Predictions of a model fitted to DFT for real and hypothetical materials

Q: What does ML-r2SCAN give for Sr2La3SiSnSe3 (I4/mmm)?
A: The interband imaginary permittivity ε″ at 0.5 eV is 7.

Q: What does ML-r2SCAN give for Mg3Ir2Ga (Fd-3m)?
A: The interband imaginary permittivity ε″ at 0.5 eV is 51.

Task: estimate the ML-r²SCAN+rVV10 result for Sr2ScCoO (P4/mmm).
Answer: interband imaginary permittivity ε″ at 0.5 eV 23

Q: What does ML-r2SCAN give for MgCu4Al (F-43m)?
A: The interband imaginary permittivity ε″ at 0.5 eV is 58.